Surrogate-model predictions

formula & symmetry & system & method & result \\
\hline
zinc-blende GaAs & F-43m & Hf_Ga-Hf_Ga pair & surrogate HSE06 & binding energy (Fermi level at the conduction band's bottom) -0.12 eV \\
tetragonal SrTiO3 & - & W on Ti's site next to W on Ti's site & ML-predicted HSE06 & binding energy (positive if they attract) (between neutral defects) -0.02 eV \\
rutile GeO2 & - & interstitial C atom as a nearest neighbour of the H interstitial & ML-estimated HSE06 & neutral-state association energy 1.46 eV \\
zincite (ZnO) & - & complex of a C_i interstitial and interstitial hydrogen & estimated HSE06 & neutral-state association energy 0.91 eV \\
wurtzite GaN & - & Re on Ga's site next to interstitial H & estimated HSE06 & energy released by the reaction Re_Ga(0) + H_i(-1) → Re_Ga–H_i(-1) 1 eV \\
crystalline InGaZnO4, with Ga and Zn ordered in rows & - & Mg-on-Ga substitution with the Ba_In substitutional defect as its nearest neighbour & estimated HSE06 & binding energy with the Fermi level at the valence band's top 0.31 eV \\
2H-WS2 & - & complex of Ga replacing a S atom and Mg on the W site & ML-estimated HSE06 & energy released by the reaction Ga_S(0) + Mg_W(0) → Ga_S–Mg_W(0) 1.88 eV \\
periclase (MgO) & - & Co at an interstitial site and Sc occupying one Mg site side by side & surrogate HSE06 & binding energy of the pair in charge state +1 0.26 eV \\